Estimates for ideal, clean interfaces

According to ML-estimated r2SCAN+rVV10, rutile IrO2(110)/cubic FeRh(100) has a work of separation of 4.52 J/m².
According to ML-estimated r2SCAN+rVV10, rhombohedral CuAlO2(01-12)/orthorhombic BaH2(001) has a work of separation of 0.7 J/m².